| Crystal | Space group | Theory | Remark | Result |
|---|---|---|---|---|
| KNbO3–Sr0.5Ba0.5HfO3 heterointerface (substrate: Y0.5Bi0.5ScO3(001)) | - | an ML model of a dielectric-dependent hybrid + spin-orbit coupling | this method failed a lab check | valence band lineup (KNbO3 measured from Ba0.5Sr0.5HfO3) 0.46 eV |
| RbBi3O4Br2 | Amm2 | ML-r2SCAN | - | electron effective mass 0.50 m_0 |